# A fitted model's guesses (not calculations)

When MgB2 on GaSb(001) is calculated with ML-r²SCAN with HSE06 band edges (remark: this method failed a lab check), the Schottky barrier height for electrons is 0.26 eV.
When CaMg2/H-terminated diamond(110) is calculated with ML-r²SCAN with HSE06 band edges (remark: this method failed a lab check), the Schottky barrier height for electrons is 4.27 eV.
We ran ML-r²SCAN with HSE06 band edges on TiPt3/diamond(110) (remark: this method failed a lab check) and found that its Schottky barrier height for electrons is 4.26 eV.
We ran ML-r²SCAN with HSE06 band edges on Nb3Os/O-terminated diamond(100) (remark: this method failed a lab check) and found that its Schottky barrier height for electrons is 3.47 eV.